Calculated results with some random noise added

crystal & case & method & charge-state transition level (2-/0) under the CBM [eV] \\
\hline
ferroelectric orthorhombic HfO₂ & F(O)-Sc(Hf) & approximate DFT-HSE06 & 0.4 \\